Y(10-10) contact to monolayer α-In2Se3 (octahedral In down); ML-r²SCAN+rVV10 with HSE06 band edges (remark: this method failed a lab check); n-SBH 0.0 eV
CoSi2(111) contact to monolayer Sb2Te3; ML-r²SCAN+rVV10 with HSE06 band edges (remark: this method failed a lab check); n-SBH 0.0 eV
NiSi2(111) contact to monolayer α-In2Se3 (tetrahedral In down); ML-r²SCAN+rVV10 with HSE06 band edges (remark: this method failed a lab check); n-SBH 0.5 eV
NiAl(110) contact to monolayer phosphorene; ML-r²SCAN+rVV10 with HSE06 band edges (remark: this method failed a lab check); n-SBH 0.5 eV
monolayer SnSe on PtTe2; ML-r²SCAN+rVV10 with HSE06 band edges (remark: this method failed a lab check); n-SBH 0.9 eV
ZrSiS contact to monolayer GaTe; ML-r²SCAN+rVV10 with HSE06 band edges (remark: this method failed a lab check); n-SBH 1.2 eV
NiSi2(111) contact to monolayer SnO; ML-r²SCAN+rVV10 with HSE06 band edges (remark: this method failed a lab check); n-SBH 1.7 eV
HfSiS contact to monolayer HfS2; ML-r²SCAN+rVV10 with HSE06 band edges (remark: this method failed a lab check); n-SBH 0.3 eV
Td-MoTe2 contact to monolayer GaTe; ML-r²SCAN+rVV10 with HSE06 band edges (remark: this method failed a lab check); n-SBH 1.2 eV
Pd(110) contact to monolayer Bi2Se3; ML-r²SCAN+rVV10 with HSE06 band edges (remark: this method failed a lab check); n-SBH -0.4 eV
TiN(110) contact to monolayer WSe2; ML-r²SCAN+rVV10 with HSE06 band edges (remark: this method failed a lab check); n-SBH 0.4 eV
Rh(110) contact to monolayer MoS2; ML-r²SCAN+rVV10 with HSE06 band edges (remark: this method failed a lab check); n-SBH 0.9 eV
Ni(100) contact to monolayer GaTe; ML-r²SCAN+rVV10 with HSE06 band edges (remark: this method failed a lab check); n-SBH 0.8 eV
1T-TaSe2 contact to monolayer WSe2; ML-r²SCAN+rVV10 with HSE06 band edges (remark: this method failed a lab check); n-SBH 1.4 eV
ZrSiS contact to monolayer α-In2Se3 (octahedral In down); ML-r²SCAN+rVV10 with HSE06 band edges (remark: this method failed a lab check); n-SBH -0.2 eV
Nb2CS2 contact to monolayer MoSi2N4; ML-r²SCAN+rVV10 with HSE06 band edges (remark: this method failed a lab check); n-SBH 1.9 eV
Cu(110) contact to monolayer antimonene; ML-r²SCAN+rVV10 with HSE06 band edges (remark: this method failed a lab check); n-SBH 0.7 eV
graphite contact to monolayer ZrNCl; ML-r²SCAN+rVV10 with HSE06 band edges (remark: this method failed a lab check); n-SBH 0.2 eV
TaN(110) contact to monolayer antimonene; ML-r²SCAN+rVV10 with HSE06 band edges (remark: this method failed a lab check); n-SBH 0.9 eV
monolayer PtS2 on As(01-12); ML-r²SCAN+rVV10 with HSE06 band edges (remark: this method failed a lab check); n-SBH 0.6 eV
RuAl(110) contact to monolayer SnSe2; ML-r²SCAN+rVV10 with HSE06 band edges (remark: this method failed a lab check); n-SBH 0.3 eV
NbSe2 contact to monolayer WSe2; ML-r²SCAN+rVV10 with HSE06 band edges (remark: this method failed a lab check); n-SBH 1.8 eV
Fe(110) contact to monolayer ZrNCl; ML-r²SCAN+rVV10 with HSE06 band edges (remark: this method failed a lab check); n-SBH 0.1 eV
monolayer BiOBr on Cu(100); ML-r²SCAN+rVV10 with HSE06 band edges (remark: this method failed a lab check); n-SBH -0.5 eV
TiS2 contact to monolayer MoSe2; ML-r²SCAN+rVV10 with HSE06 band edges (remark: this method failed a lab check); n-SBH 1.7 eV
RuO2(110) contact to monolayer PdSe2; ML-r²SCAN+rVV10 with HSE06 band edges (remark: this method failed a lab check); n-SBH 1.3 eV
monolayer GaS on TaSe2; ML-r²SCAN+rVV10 with HSE06 band edges (remark: this method failed a lab check); n-SBH 1.9 eV
monolayer MoSi2N4 on Cu(110); ML-r²SCAN+rVV10 with HSE06 band edges (remark: this method failed a lab check); n-SBH 0.0 eV
Au(110) contact to monolayer HfS2; ML-r²SCAN+rVV10 with HSE06 band edges (remark: this method failed a lab check); n-SBH 0.3 eV
Cu(100) contact to monolayer SnO; ML-r²SCAN+rVV10 with HSE06 band edges (remark: this method failed a lab check); n-SBH 1.6 eV
monolayer GeSe on Pd(110); ML-r²SCAN+rVV10 with HSE06 band edges (remark: this method failed a lab check); n-SBH 1.0 eV
monolayer Sb2Te3 on TiC(100); ML-r²SCAN+rVV10 with HSE06 band edges (remark: this method failed a lab check); n-SBH 0.0 eV